Estimated by a model fitted to DFT

When Fddd TiGe2(010) on I4/mmm In(101) is calculated with ML-r2SCAN+rVV10, the ideal work of separation is 1.38 J/m2.
We ran ML-r2SCAN+rVV10 on cubic LuMg(110) on a cubic PbF₂(111) substrate (remark: this method failed a lab check: work of separation) and found that its ideal work of separation is 2.24 J/m2.
We ran ML-r2SCAN+rVV10 on Im-3m Ta(111) on P4/mmm MnAl(001) and found that its ideal work of separation is 4.51 J/m2.
We ran ML-r2SCAN+rVV10 on Cu3Au-type NbIr₃(111) on a cubic ZrRu(111) substrate and found that its ideal work of separation is 4.61 J/m2.
We ran ML-r2SCAN+rVV10 on cubic CoSi(100) on a hexagonal Re(101̄0) substrate and found that its ideal work of separation is 4.61 J/m2.
We ran ML-r2SCAN+rVV10 on cubic ScAl₃(100) on a tetragonal WSi₂(001) substrate and found that its ideal work of separation is 2.78 J/m2.
When rhombohedral PdCoO₂(0001) on a cubic RbH(110) substrate is calculated with ML-r2SCAN+rVV10 (remark: this method failed a lab check: work of separation), the ideal work of separation is 1.72 J/m2.
We ran ML-r2SCAN+rVV10 on P4/mmm TiAl(001) on Pm-3m NiAl(110) and found that its ideal work of separation is 4.06 J/m2.
We ran ML-r2SCAN+rVV10 on body-centered cubic Li(111) on an orthorhombic Si₂N₂O(100) substrate (remark: this method failed a lab check: work of separation) and found that its ideal work of separation is 3.43 J/m2.
When orthorhombic Y₃Ge₅(011) on a CrB-type TaB(111) substrate is calculated with ML-r2SCAN+rVV10, the ideal work of separation is 2.99 J/m2.
We ran ML-r2SCAN+rVV10 on P4132 Ta3Al2C(100) on Fd-3m TiW(100) [bcc (100)] and found that its ideal work of separation is 5.49 J/m2.
We ran ML-r2SCAN+rVV10 on P42/nmc HgI2(001) on C2/m Sc2Si2O7(010) and found that its ideal work of separation is 0.36 J/m2.
We ran ML-r2SCAN+rVV10 on the HfGeO₄(001)/Mg(0001) interface (remark: this method failed a lab check: a work of adhesion's change between two substrates) and found that its ideal work of separation is 1.34 J/m2.
We ran ML-r2SCAN+rVV10 on the TiN(001)/Al(001) interface (remark: this method has passed no lab check, and failed one on pairs that react) and found that its ideal work of separation is 1.35 J/m2.
We ran ML-r2SCAN+rVV10 on P63mc MoN(10-10) on I-42d AgGaS2(101) (remark: this method failed a lab check: work of separation) and found that its ideal work of separation is 1.45 J/m2.
We ran ML-r2SCAN+rVV10 on cubic LuRh₂(110) on a hexagonal TaB₂(101̄1) substrate and found that its ideal work of separation is 3.76 J/m2.